Estimates, from a fitted model

Each compound, then its ML-estimated high-frequency dielectric constant
K₂FeBr₂F₁₅: 2.48
LiNiF3: 2.18
RbTiSe2 (space group P63/mmc): 6.5
AgFe(MoO₄)₂: 4.90
In₀.₆Ga₀.₄N: 6.0
EuZn₀.₆₂Mg₁.₃₈Sb₂: 11.4
NiRuF₆: 2.81
Dy₂Hf₂Se₇: 9.0
La₄CuTeO₆: 5.6
TeCoPbS6: 9.6
cubic Na₂.₈As₀.₉₃Se₀.₀₇ (space group No. 225): 6.8
Li₅SnAs₃: 9.2
Eu₀.₉Ca₀.₁Cl₃: 3.73
Na₃Ni₂S₄: 5.7
cesium metaphosphate: 2.34
Bi2O12Se3: 3.95
Al₀.₆₄In₀.₁₃B₀.₂₃As₀.₉₄P₀.₀₆: 9.2
KFe₂Cl₇: 3.44
Si₃P₄: 10.6
Pb₀.₈₈Sn₀.₁₂Se: 24.8
Al₀.₆₄In₀.₁₁₀₅Zn₀.₀₁₉₅Ga₀.₂₃N: 4.53
HoInSe₃: 6.8
thallium hexafluoroaluminate: 2.96
potassium thiogallate: 4.07
AlInFeS₄: 5.8
Cs₂SnCl₄: 3.42
Mg2Al2Se3S2: 5.2
Mg₀.₇₉Fe₀.₂₁O: 3.38
Sn0.75Co0.25O2: 4.56
BaZn₄B₂SeS₇: 5.1
selenium hexafluoride: 1.92
C5.1Si0.9HO6N3Br2: 2.52